Output of a DFT surrogate for real and hypothetical materials (not first-principles results).

[an ML model of a learned potential] a-Al30.28La8.76Si0.8O60.16: ρ_mass = 3.87 g cm⁻³
[an ML model of a learned potential] a-Al17Si14.8Y5.2O63: ρ_mass = 2.94 g cm⁻³
[an ML model of a learned potential] amorphous Sc64Y22Ta14 oxide: ρ_mass = 4.89 g cm⁻³
[an ML model of a learned potential] amorphous germanium-sulfur (12 at.% Ge and 88 at.% S): ρ_mass = 2.15 g cm⁻³
[an ML model of a learned potential] a-Si19.5Al16.6O63.9: ρ_mass = 2.44 g cm⁻³
[an ML model of a learned potential] amorphous Ge51As13Se36: ρ_mass = 4.71 g cm⁻³
[an ML model of a learned potential] a-Si23.9Y12.9Ta1.1O45.9N16.1: ρ_mass = 3.77 g cm⁻³
[an ML model of a learned potential] a-Si23.6Sc9.2Y2.5O64.7: ρ_mass = 2.74 g cm⁻³
[an ML model of a learned potential] amorphous germanium-arsenic-tellurium-sulfur (14 at.% Ge, 33 at.% As, 23 at.% Te and 30 at.% S): ρ_mass = 4.09 g cm⁻³
[an ML model of a learned potential] amorphous gallium-silicon-tellurium-selenium (13 at.% Ga, 10 at.% Si, 54 at.% Te and 23 at.% Se): ρ_mass = 4.84 g cm⁻³
[an ML model of a learned potential] amorphous Mg60La26Si14 oxide: ρ_mass = 4.14 g cm⁻³
[an ML model of a learned potential] a-Sr24.8Al22O44.2N9: ρ_mass = 3.83 g cm⁻³
[an ML model of a learned potential] a-Si18.7Ti18.7O38.2N24.4: ρ_mass = 3.46 g cm⁻³
[an ML model of a learned potential] amorphous silicon-antimony-tellurium-selenium (6 at.% Si, 22 at.% Sb, 68 at.% Te and 4 at.% Se): ρ_mass = 5.67 g cm⁻³
[an ML model of a learned potential] amorphous silicon-arsenic-antimony-selenium-sulfur (16 at.% Si, 43 at.% As, 8 at.% Sb, 12 at.% Se and 21 at.% S): ρ_mass = 3.58 g cm⁻³
[an ML model of a learned potential] amorphous Ta59As23La18 oxide: ρ_mass = 6.09 g cm⁻³